Approximate values from a learned model for possibly hypothetical materials

ML-r2SCAN+rVV10 run on CdBe3S4(100) surface (P-43m), from the bulk band edges finished: ionization energy = 6.02 eV